At the ML-r2SCAN level, a crystalline TaZrN2 gate electrode on a-HfO2, with 7 O/nm² at the interface (remark: a learned potential made the glass) shows an unrelaxed interfacial separation energy per unit area of 4.5 J/m².